However they are worded, all statements below give machine-learned estimates of the named method's results, not calculations or measurements. Some random noise has been added.

This section concerns Fe(110) in contact with PdCoO2(01-12) (delafossite structure) across an interface containing 9.3 N atoms per square nanometre (remark: this method has passed no lab check, and failed one on pairs that react), whose work of separation after relaxation in ML-r2SCAN+rVV10 is 1.6 J/m2.
According to ML-r2SCAN, the impurity-modified work of separation for TiAl(101) on TiSi-ended Ti5Si3(0001) (Mn5Si3 structure) with C at 2/3 monolayer coverage trapped beneath the film (remark: not checked against measurements) equals 2.97 J/m².
The ML-HSE06 functional places the binding energy (cost of moving the two defects far apart, all species neutral) for a substitutional Al atom adjacent to the O-on-Ge substitution in Ge at 1.60 eV.
ML-r2SCAN solute segregation energy (energy with the dopant at its preferred interface site less that with it in the semiconductor) for Mg at a site normally held by Si at the interface that Si(110) forms with Au (remark: an idealized interface): about -3.1 eV.
For B on the Ge sublattice immediately neighbouring vanadium at a site normally held by Ge in Ge, the pairing energy (isolated neutral defects minus neutral pair, positive if bound) expected from ML-HSE06 is 1.0 eV.
The ML-r2SCAN number for the dopant segregation energy (best interface site relative to the semiconductor interior, negative if the interface is preferred) of the Cu_i defect at the Ge(001) face beneath a layer of amorphous Sc0.9Si0.1O1.55 (remark: an idealized interface; a learned potential made the glass) is about -1.6 eV.
Next is monolayer MoS2 with substitutional Sc on the Mo site sitting right next to a vacancy left by a missing S atom (remark: all defects neutral), where ML-HSE06 puts the pairwise binding energy at 1.6 eV.
Evaluating the relaxed separation energy per unit area for Nb-ended NbB2(0001) (aluminium diboride structure) coated with Li(110), with Cl at a dose of 6.0e14 cm^-2 at the boundary (remark: not checked against measurements) with ML-r2SCAN gives about 0.77 J/m2.
In the case of interstitial Fe immediately neighbouring Ge at a site normally held by Ga in InGaAs2, the binding energy (cost of moving the two defects far apart, all species neutral) from ML-HSE06 is 0.5 eV.
Applied to Al occupying one Si site adjacent to a single Sr atom replacing Ge in SiGe, ordered as zinc blende (the real alloy is random), ML-HSE06 gives the neutral-pair binding energy as 0.81 eV.
Checked the ML-r2SCAN solute segregation energy (energy with the dopant at its preferred interface site less that with it in the semiconductor) for the Mn_i defect at the interface between Hf5Ge3 (Mn5Si3 type) and SiGe(001) (remark: an idealized interface) and got -2.67 eV.
Within the ML-r2SCAN approximation, the segregation energy per dopant atom for the F interstitial where Cu meets Si(001) (remark: an idealized interface) takes the value -1.3 eV.
For the vacancy-dopant cluster binding energy (amount by which the neutral cluster lies below all its isolated neutral parts) of a vacancy with one S and one Ga on neighbouring lattice sites in Ge (Fd-3m), ML-HSE06 yields 3.0 eV.
For the Ta interstitial at the junction of amorphous La0.6Al0.4O1.5 and Ge(001) (remark: an idealized interface; a learned potential made the glass), the solute segregation energy (energy with the dopant at its preferred interface site less that with it in the semiconductor) expected from ML-r2SCAN is -6.8 eV.
For N substituting for Ge at the amorphous Lu2O3/Ge(001) interface (remark: an idealized interface; a learned potential made the glass), the energy of segregation (dopant at the optimal interface site minus dopant in the semiconductor) expected from ML-r2SCAN is about -0.8 eV.
Within ML-r2SCAN+rVV10, the interfacial work of separation (both surfaces relaxed, impurity retained by the one that binds it more strongly) for Ag(001) deposited over F at 0.91 monolayer coverage on molybdenum disilicide-type WSi2(001) (remark: this method has passed no lab check, and failed one on pairs that react) comes to 0.8 J/m².
For an interstitial H atom and Zr at a site normally held by Si on neighbouring sites in SiGe, ordered as zinc blende (the real alloy is random), we find the ML-HSE06 pair stabilization energy (energy saved by combining two neutral defects into a neutral complex) to be 1.2 eV.
